1. RaCa₃Sc₂P₁₂ (C2/c, #15): ML-r²SCAN formation enthalpy -0.97 eV per atom